Surrogate-model predictions

{"formula": "rutile-type RuO2(101)/monoclinic ZnSiO3(100)", "xc": "estimated r2SCAN+rVV10", "remark": "this method failed a lab check: work of separation", "W_sep [J/m2]": 1.27}
{"formula": "NiAl(110) on a Ta-terminated Ta2N(10−11) substrate", "xc": "estimated r2SCAN+rVV10", "remark": "this method has passed no lab check, and failed one on pairs that react", "W_sep [J/m2]": 3.97}
{"formula": "hexagonal TaB2(0001)/cubic SrF2(111)", "xc": "estimated r2SCAN+rVV10", "remark": "this method failed a lab check: work of separation", "W_sep [J/m2]": 0.63}
{"formula": "cubic Co2MnSi(111)/B2 TmTl(111)", "xc": "estimated r2SCAN+rVV10", "W_sep [J/m2]": 3.25}
{"formula": "chalcopyrite CaGeN2(001)/kesterite-type Cu2ZnSnS4(001)", "xc": "estimated r2SCAN+rVV10", "W_sep [J/m2]": 1.52}
{"formula": "hexagonal Cd(0001)/β-ZrMo2O8(20-1)", "xc": "estimated r2SCAN+rVV10", "remark": "this method failed a lab check: work of separation", "W_sep [J/m2]": 0.51}
{"formula": "F-43m AlP(100) on R-3m NaLuS2(10-14)", "xc": "estimated r2SCAN+rVV10", "W_sep [J/m2]": 1.11}
{"formula": "I-42d SiO2(001) on C2/c BiVO4(010)", "xc": "estimated r2SCAN+rVV10", "W_sep [J/m2]": 2.15}
{"formula": "ε-ZnO2H2(001)/ferroelectric orthorhombic HfO2(110)", "xc": "estimated r2SCAN+rVV10", "W_sep [J/m2]": 1.96}
{"formula": "P4/mmm Ba2Nb5O9(001) on P42/nmc Zn3P2(001)", "xc": "estimated r2SCAN+rVV10", "remark": "this method failed a lab check: work of separation", "W_sep [J/m2]": 0.9}
{"formula": "hexagonal WC(10-10)/orthorhombic SrBi2Ta2O9(100)", "xc": "estimated r2SCAN+rVV10", "remark": "this method failed a lab check: work of separation", "W_sep [J/m2]": 1.78}
{"formula": "cubic PbS(110)/orthorhombic KAuO2(001)", "xc": "estimated r2SCAN+rVV10", "W_sep [J/m2]": 0.28}
{"formula": "P63/mmc MoSe2(0001) on F-43m VFeSb(110)", "xc": "estimated r2SCAN+rVV10", "W_sep [J/m2]": 0.75}
{"formula": "tetragonal TaMoN(001)/cubic LaTe(100)", "xc": "estimated r2SCAN+rVV10", "W_sep [J/m2]": 1.08}
{"formula": "monoclinic Nb2Se(001)/hexagonal Hf(0001)", "xc": "estimated r2SCAN+rVV10", "W_sep [J/m2]": 2.62}
{"formula": "hexagonal InN(11-20)/tetragonal Cu2ZnGeSe4(101)", "xc": "estimated r2SCAN+rVV10", "W_sep [J/m2]": 1.14}
{"formula": "rhombohedral As(0001)/trigonal BaMg2Bi2(0001)", "xc": "estimated r2SCAN+rVV10", "remark": "this method failed a lab check: work of separation", "W_sep [J/m2]": 0.47}
{"formula": "TiSi2(001) (Fddd)/trigonal MgI2(0001)", "xc": "estimated r2SCAN+rVV10", "remark": "this method failed a lab check: work of separation", "W_sep [J/m2]": 0.34}
{"formula": "Fd-3m PrMg2(110) on P4/mmm Ba2Nb5O9(001)", "xc": "estimated r2SCAN+rVV10", "W_sep [J/m2]": 1.91}
{"formula": "Pbam Y4C5(010) on Pmn21 Cu2CdGeS4(010)", "xc": "estimated r2SCAN+rVV10", "remark": "this method failed a lab check: work of separation", "W_sep [J/m2]": 2.78}
{"formula": "In(101) on MoSi2(001) (molybdenum disilicide structure)", "xc": "estimated r2SCAN+rVV10", "remark": "this method has passed no lab check, and failed one on pairs that react", "W_sep [J/m2]": 1.65}
{"formula": "trigonal Ta2C(0001)/trigonal Ag2F(01-11)", "xc": "estimated r2SCAN+rVV10", "W_sep [J/m2]": 3.21}
{"formula": "cubic Laves phase MgCu2(110)/cubic Lu2Ti2O7(110)", "xc": "estimated r2SCAN+rVV10", "remark": "this method failed a lab check: work of separation", "W_sep [J/m2]": 1.16}
{"formula": "CsCl-type YbPd(110)/trigonal BaMg2Sb2(0001)", "xc": "estimated r2SCAN+rVV10", "remark": "this method failed a lab check: work of separation", "W_sep [J/m2]": 1.28}